Rough figures, taken from calculations and perturbed at random

formula & space group & system & theory & remark & result \\
\hline
monoclinic HfO2 & P21/c & nearest-neighbour pair of the Sn_Hf substitutional defect and La occupying one Hf site & approximate HSE06 & the host may rearrange around La_Hf(+2) & fixed-charge binding energy (q = +2) 0.62 eV \\
α-quartz SiO2 & - & O interstitial & approximate HSE06 & - & (+1/0) level measured from the valence band maximum 1.12 eV \\
bixbyite In2O3 & - & N_O substitutional defect and Hf substituting for In side by side & approximate HSE06 & Hf_In–N_O(+5) has rearranged away from the named sites; Hf_In–N_O(+5) may not be converged & binding energy (positive if they attract) (Hf_In(+1) + N_O(+4) → Hf_In–N_O(+5)) -1.8 eV \\
silicon & - & C on the Si sublattice and one Li atom in an interstitial position side by side & approximate HSE06 & - & binding energy (positive if they attract) (between neutral defects) -0.35 eV \\
WSe2 & P63/mmc & Na atom at an interstitial site, q = +1, bulk 2H & approximate r2SCAN & r2SCAN's barrier changed by -0.11 eV from the smaller supercell to the larger, so it may not be converged in the cell's size & long-range migration barrier (within the (0 0 1) plane) 1.09 eV \\
diamond-cubic Ge & - & P at a site normally held by Ge adjacent to the As-on-Ge substitution & approximate HSE06 & - & +1/0 level relative to the VBM 0.53 eV \\
rhombohedral perovskite LaAlO3 & - & substitutional strontium on the lanthanum sublattice paired with the oxygen vacancy & approximate HSE06 & - & pair binding energy (Sr_La(-1) + v_O(+1) → Sr_La–v_O(0)) 0.24 eV \\
Pt & - & interstitial H atom, fcc & approximate r2SCAN & - & rate-limiting migration barrier (in all three dimensions) 0.17 eV \\
zinc-blende GaAs & - & In at a site normally held by Ga immediately neighbouring Zn at a site normally held by Ga & approximate HSE06 & - & binding energy (positive if they attract) (Fermi level at the conduction band's bottom) 0.25 eV \\
beta-Si3N4 & - & complex of one Al atom in place of a host Si atom and one Ge atom in place of a host Si atom at nearest-neighbour separation & approximate HSE06 & Al_Si–Ge_Si(-3) has rearranged away from the named sites; some electrons of Al_Si–Ge_Si(-3) may be the host's own & binding energy of the -3 complex -0.07 eV \\
zinc-blende InP & - & Cd on In's site next to a vacancy of P & approximate HSE06 & - & thermodynamic charge transition level (+2/0) from the valence band 0.32 eV \\
CdTe & F-43m & 0 state of S interstitial, zinc-blende & approximate r2SCAN & The final single points moved r2SCAN's barrier by +0.14 eV, so it depends on the k-points, or on which electronic state a run finds & migration barrier (in all three dimensions) 0.16 eV \\
monoclinic ZrO2 & P21/c & C on the O site paired with a Mg_Zr substitution & approximate HSE06 & - & transition level above valence band (+4/+2) 2.01 eV \\
β-Ga2O3 & - & first-neighbour pair formed by Ge occupying one Ga site and Zr on the Ga sublattice & approximate HSE06 & - & binding energy of the +2 complex -0.48 eV \\
HfZrO4 & Pc & yttrium in place of one hafnium atom beside titanium substituting for hafnium, an ordered alloy & approximate HSE06 & - & fixed-charge binding energy (q = -1) -0.22 eV \\
wurtzite AlN & P63mc & single Zn atom replacing Al as a nearest neighbour of Mg on the Al sublattice & approximate HSE06 & - & binding energy with pair and constituents neutral -0.41 eV \\
4H-SiC & - & nearest-neighbour configuration of substitutional Si on the C site and substitutional B on the C site & approximate HSE06 & - & pair binding energy for a Fermi level at mid-gap -0.33 eV \\
sapphire (Al2O3) & - & magnesium in place of one aluminum atom beside calcium substituting for aluminum & approximate HSE06 & - & transition level above valence band (0/-1) 0.98 eV \\
wurtzite GaN & - & B replacing a Ga atom next to a Ca atom occupying a Ga site & approximate HSE06 & - & 0/-1 thermodynamic level (from VBM) 1.15 eV \\
2H-WS2 & P63/mmc & substitutional Mo on the W site in the first coordination shell of substitutional Cl on the S site & approximate HSE06 & at or just beyond a band edge in HSE06 & transition level above valence band (0/-1) 1.59 eV \\
ZrSiO4 & I41/amd & interstitial phosphorus diffusion, zircon-type, charge -1 & approximate HSE06 & - & migration energy (along [0 0 1]) 1.22 eV \\
InGaZnO4 & P2/m & W on In's site next to Zn on Ga's site, an ordered alloy & approximate HSE06 & W_In(+3) may not be converged & binding energy with the Fermi level at the valence band's top 0.36 eV \\
In0.5Ga0.5As, with In and Ga in alternate (001) planes (the real alloy is mostly random) & - & Te occupying one As site and the Be_Ga substitutional defect side by side & approximate HSE06 & - & binding energy (Fermi level at mid-gap) 0.05 eV \\
HfSiO4 & I41/amd & interstitial Ga carrying total charge +3, zircon-type & approximate r2SCAN & - & diffusion barrier (along [0 0 1]) 0.13 eV \\
wurtzite ZnO & - & complex of Ag replacing a Zn atom and a S atom occupying an O site & approximate HSE06 & Ag_Zn–S_O(+5) can rearrange into a lower defect; Ag_Zn–S_O(+5) has rearranged away from the named sites; the host may rearrange around Ag_Zn–S_O(+5); Ag_Zn–S_O(+5) may not be converged; the host may rearrange around S_O(+2) & binding energy (positive if they attract) (Ag_Zn(+1) + S_O(+2) + 2 h⁺ → Ag_Zn–S_O(+5)) 3.5 eV \\
BeO & P63mc & Sc migration by the vacancy mechanism, wurtzite, on Be's site, paired with a vacancy of Be, charge -1 & approximate HSE06 & - & rate-limiting migration barrier (within the (0 0 1) plane) 2.2 eV \\
diamond & - & O substituting for C as a nearest neighbour of one Mg atom in place of a host C atom & approximate HSE06 & - & complex binding energy for total charge -1 5.6 eV \\
Co & P63/mmc & vacancy-mediated W diffusion, hcp, on Co's site, paired with a vacancy of Co & approximate r2SCAN & - & diffusion barrier (in all three dimensions) 0.93 eV \\
quartz-type GeO2 & - & one Y atom in place of a host Ge atom adjacent to the Y-on-Ge substitution & approximate HSE06 & Y_Ge can rearrange into a lower defect & neutral-state association energy 2.51 eV \\
cubic ZnTe & - & vacancy on the Zn site beside a vacancy on the Te site & approximate HSE06 & - & transition level above valence band (0/-2) 1.37 eV \\
zinc-blende GaSb & F-43m & complex of interstitial H and Zn substituting for Ga at nearest-neighbour separation & approximate HSE06 & - & binding energy of the neutral pair 1.04 eV \\
MoS2 & - & Ga_int^+1, bulk 2H & approximate r2SCAN & r2SCAN's barrier changed by -0.12 eV from the smaller supercell to the larger, so it may not be converged in the cell's size & kinetic barrier to long-range diffusion (within the (0 0 1) plane) 1.23 eV \\